The following values are all machine-learning estimates of the named functional's results, rather than calculations or measurements. Some random noise has been added.

The value we adopt for the ML-estimated r2SCAN relaxed film-substrate work of separation of Hf-ended SrHfO3(010) (orthorhombic perovskite structure) covered first with 0.38 ML of S and then with Fe(110) (remark: not checked against measurements) is 0.2 J/m2.
Here the binding energy for wurtzite BeO with a vacancy left by a missing Be atom sitting right next to La occupying one Be site (remark: all defects neutral) is given by ML-estimated HSE06 as 7.89 eV.
Within ML-estimated HSE06, the binding energy (energy released when two neutral defects form a neutral pair) for Zr substituting for Zn and Ca at a site normally held by Zn on neighbouring sites in zinc-blende ZnTe comes to about 0.5 eV.
Property: relaxed work of separation (impurity left on the energetically preferred surface); system: Ag(001) bonded to ζ-Fe2N-type Mo2C(111) with 13.3 atoms/nm² of H in between (remark: not checked against measurements); ML-estimated r2SCAN value: 1.4 J/m².
Checked the ML-estimated HSE06 binding energy (drop in energy from two distant neutral defects to one neutral pair) for C containing Bi occupying one C site and Na on a host lattice site as nearest neighbours and got about 8.2 eV.
In the case of CrGe on Si(111) with a single O interstitial at the interface (remark: an idealized interface), the solute segregation energy (energy with the dopant at its preferred interface site less that with it in the semiconductor) from ML-estimated r2SCAN is -0.3 eV.
According to ML-estimated HSE06, the vacancy-dopant cluster binding energy (amount by which the neutral cluster lies below all its isolated neutral parts) for a vacancy decorated with two Ga and one N on adjacent substitutional sites in Si (Fd-3m) equals about 4.9 eV.
If you need the pair binding energy for substitutional Zn and interstitial O in adjacent positions in the silicon lattice (remark: all defects neutral), ML-estimated HSE06 gives 0.45 eV.
For the interface segregation energy (lowest-energy interface site minus semiconductor bulk site) of Cu at an interstitial site at an interface site in the amorphous Si0.9Ge0.1O2/Si(001) stack (remark: an idealized interface; a learned potential made the glass), ML-estimated r2SCAN yields -0.8 eV.
ML-estimated HSE06 puts the total binding energy (neutral cluster relative to all its separate neutral parts, positive if bound) for the dopant-decorated vacancy BGe2V in silicon at about 1.9 eV.
We report the ML-estimated HSE06 pair dissociation energy (energy needed to split the neutral pair into isolated neutral defects) for the Fe_Ge substitutional defect and the Zr interstitial side by side in Ge (Fd-3m) as 2.42 eV.
Note on As occupying one Si site at the interface of Si(001) with an overlayer of amorphous Ga0.9Al0.1O1.5 (remark: an idealized interface; a learned potential made the glass): best-site segregation energy (interface minus semiconductor interior) with ML-estimated r2SCAN is -0.8 eV.
In this work, the dopant segregation energy (positive if the dopant prefers the semiconductor interior to every interface site) for substitutional Be on the Si site at the boundary between SiGe(110) and a film of NbSi2 (CrSi2 type) (remark: an idealized interface) at the ML-estimated r2SCAN level is -1.5 eV.
Question: For a pair of adjacent defects in ZnTe (F-43m) comprising the W-on-Zn substitution and a single B interstitial, what is the neutral complex binding energy in ML-estimated HSE06? Answer: 2.6 eV.
